ML-r2SCAN+rVV10 with HSE06 band edges gives tetragonal NdOCl(001) with a cubic Ir3Ge7(110) overlayer (remark: this method failed a lab check; 4f levels left out) a Schottky barrier height for electrons of 2.29 eV.